Neural-network predictions for materials that may not exist.

When Te_{I} in yttrium oxyiodide (YOI) in P4/nmm (in the growth that favours it most) is calculated with ML-r2SCAN+rVV10 with HSE06 band edges (remark: further charges may be stable), the formation energy with Fermi level at valence band top (charge 0) is 1.1 eV.
When Al on Mg's site in Mg2NbN3 in C2/c (in the growth that favours it most) is calculated with ML-r2SCAN with HSE06 band edges (remark: further charges may be stable), the formation energy with Fermi level at valence band top (charge 0) is 1.3 eV.
We ran ML-r2SCAN with HSE06 band edges on S_{Se} in TlPt2Se3 in P-3m1 (in the growth that favours it most) (remark: further charges may be stable) and found that its formation energy with Fermi level at valence band top (charge 0) is 0.0 eV.
When V_{Ge} in Al2In7Si3Ge3As2P7 in R3m (in the growth that favours it most) is calculated with ML-r2SCAN+rVV10 with HSE06 band edges (remark: further charges may be stable), the formation energy with Fermi level at valence band top (charge 0) is 1.9 eV.
We ran ML-r2SCAN with HSE06 band edges on N_{S} in Ag4HgGe2S7 in Cc (in the growth that favours it most) (remark: further charges may be stable) and found that its formation energy with Fermi level at valence band top (charge 0) is 3.1 eV.
We ran ML-r2SCAN+rVV10 with HSE06 band edges on N_{Si} in CdSi7P2 in I-4m2 (in the growth that favours it most) (remark: further charges may be stable) and found that its formation energy with Fermi level at valence band top (charge 0) is 3.3 eV.
We ran ML-r2SCAN with HSE06 band edges on N on O's site in CsTa3O6(SeO3)2 in P-3m1 (in the growth that favours it most) (remark: further charges may be stable) and found that its formation energy with Fermi level at valence band top (charge 0) is 4.3 eV.
When La on Sr's site in Sr3Ga2O6 in I4/mmm (in the growth that favours it most) is calculated with ML-r2SCAN with HSE06 band edges (remark: further charges may be stable), the formation energy with Fermi level at valence band top (charge 0) is 0.2 eV.
When Ba on Cu's site in BaCu2HfS4 in P3121 (in the growth that favours it most) is calculated with ML-r2SCAN with HSE06 band edges (remark: further charges may be stable), the formation energy with Fermi level at valence band top (charge 0) is 3.7 eV.
We ran ML-r2SCAN with HSE06 band edges on Cl_{O} in Ba2Sc2(B2O5)(BO3)2 in C2/c (in the growth that favours it most) (remark: further charges may be stable) and found that its formation energy with Fermi level at valence band top (charge 0) is 3.2 eV.
When interstitial H in MgZn2Se3 in Cc (in the growth that favours it most) is calculated with ML-r2SCAN+rVV10 with HSE06 band edges (remark: further charges may be stable), the formation energy with Fermi level at valence band top (charge 0) is 2.8 eV.
When N_{O} in Zn4V2O9 in P21 (in the growth that favours it most) is calculated with ML-r2SCAN with HSE06 band edges (remark: further charges may be stable), the formation energy with Fermi level at valence band top (charge 0) is 3.4 eV.
We ran ML-r2SCAN+rVV10 with HSE06 band edges on I on Np's site in CsAuNpTe3 in Cmcm (in the growth that favours it most) (remark: further charges may be stable) and found that its formation energy with Fermi level at valence band top (charge 0) is 1.7 eV.
We ran ML-r2SCAN+rVV10 with HSE06 band edges on Co_{Nb} in KCu2NbSe4 in Ama2 (in the growth that favours it most) (remark: further charges may be stable) and found that its formation energy with Fermi level at valence band top (charge 0) is 1.1 eV.
We ran ML-r2SCAN+rVV10 with HSE06 band edges on Y_{Sr} in SrMg2As2 in P-3m1 (in the growth that favours it most) (remark: further charges may be stable) and found that its formation energy with Fermi level at valence band top (charge 0) is 0.7 eV.
We ran ML-r2SCAN with HSE06 band edges on S on Be's site in Be4Se3S in P-43m (in the growth that favours it most) (remark: further charges may be stable) and found that its formation energy with Fermi level at valence band top (charge 0) is 3.1 eV.
When Si_{B} in Al2Sn(BO3)2F2 in I41/amd (in the growth that favours it most) is calculated with ML-r2SCAN with HSE06 band edges (remark: further charges may be stable), the formation energy with Fermi level at valence band top (charge 0) is 3.0 eV.
We ran ML-r2SCAN+rVV10 with HSE06 band edges on C on P's site in CdIn4P4Se in R3m (in the growth that favours it most) (remark: further charges may be stable) and found that its formation energy with Fermi level at valence band top (charge 0) is 2.8 eV.
We ran ML-r2SCAN with HSE06 band edges on N_{O} in BaSr2GaO4F in I4/mcm (in the growth that favours it most) (remark: further charges may be stable) and found that its formation energy with Fermi level at valence band top (charge 0) is 1.9 eV.
When Er_{Y} in Y3O4Br in Cmcm (in the growth that favours it most) is calculated with ML-r2SCAN with HSE06 band edges (remark: further charges may be stable), the formation energy with Fermi level at valence band top (charge 0) is 0.1 eV.
When Mn on Cd's site in ZnCdSi2Ag4Te4S4 in C2 (in the growth that favours it most) is calculated with ML-r2SCAN+rVV10 with HSE06 band edges (remark: further charges may be stable), the formation energy with Fermi level at valence band top (charge 0) is -0.1 eV.
When I_{Te} in ordered Mg0.125Zn0.875Te in F-43m (in the growth that favours it most) is calculated with ML-r2SCAN+rVV10 with HSE06 band edges (remark: further charges may be stable), the formation energy with Fermi level at valence band top (charge 0) is 1.7 eV.
We ran ML-r2SCAN with HSE06 band edges on P_{S} in cadmium sulfide (CdS) in Fm-3m (in the growth that favours it most) (remark: further charges may be stable) and found that its formation energy with Fermi level at valence band top (charge 0) is 1.4 eV.
We ran ML-r2SCAN with HSE06 band edges on F on O's site in La4Al2Te9O27 in Pban (in the growth that favours it most) (remark: further charges may be stable) and found that its formation energy with Fermi level at valence band top (charge 0) is 1.3 eV.